ML-DFT-r2SCAN predicts that amorphous Si25Ge37Se38 (remark: a learned potential made the glass) has a static dielectric constant of 14.1.

ML-DFT-r2SCAN predicts that amorphous Cu13O11Y35Zr41 (2.185 g/cc) (remark: a learned potential made the glass) has a static dielectric constant of 16.9.

ML-DFT-r2SCAN gives amorphous Ga63N37 (2.362 g/cc) (remark: a learned potential made the glass) a static dielectric constant of 14.4.

ML-DFT-r2SCAN gives amorphous Si0.48Al0.37Zr0.15OxNy (N/(N+O) = 0.51) (remark: a learned potential made the glass) a static dielectric constant of 10.5.